The numbers that follow are not calculations or measurements: all are machine-learned estimates of what the specified method would give. Some random noise has been added.

Applied to the Mn_i defect directly beside one Ag atom in an interstitial position in BAs, surrogate HSE06 gives the neutral complex binding energy as 0.9 eV.
System: the O monovacancy immediately neighbouring an interstitial Mn atom in Sc2O3 (remark: all defects neutral); functional: surrogate HSE06; defect-pair binding energy: 1.71 eV.
The surrogate r2SCAN result for the work of separation of the Ru(0001)-on-rock salt-type SrO(110) interface carrying 4.5 atoms of Mn per square nanometre (remark: not checked against measurements) is 2.5 J/m2.
When substitutional Si in the interfacial region of amorphous La0.6Al0.4O1.5/Ge(001) (remark: an idealized interface; a learned potential made the glass) is treated with surrogate r2SCAN, the solute segregation energy (energy with the dopant at its preferred interface site less that with it in the semiconductor) is -1.7 eV.
With surrogate r2SCAN+rVV10, the relaxed separation energy per unit area for a layer of Ni(001) on a substrate of BiOCl(001) (matlockite structure) with a sheet density of 9.3e14 H atoms per cm² sandwiched between them (remark: this method failed a lab check: a work of adhesion's change between two substrates) is 0.4 J/m2.
Here the work of separation for Ga2O3(010) (β-gallia structure) coated with Cu(111), with 0.20 ML of B at the boundary (remark: not checked against measurements) is given by surrogate r2SCAN as about 1.5 J/m2.
The predicted pair binding energy for Se at a site normally held by O as a nearest neighbour of H occupying one O site in La2O3 (remark: all defects neutral), using surrogate HSE06, is about 0.51 eV.
For a substitutional Zn atom at the Si(001) face beneath a layer of Sc5Sn3 (relaxed from COD 8104090) (remark: an idealized interface), surrogate r2SCAN gives the segregation energy as about -2.0 eV.
When an adsorbed F atom with one W atom in place of a host Mo atom as its nearest neighbour in monolayer MoS2 is treated with surrogate HSE06, the binding energy (neutral pair relative to its separate neutral parts, positive if bound) is about 1.4 eV.
Result for N at a site normally held by As and the V_As defect in adjacent positions in the BAs (F-43m) lattice (remark: all defects neutral), surrogate HSE06 level, pair binding energy: 0.94 eV.
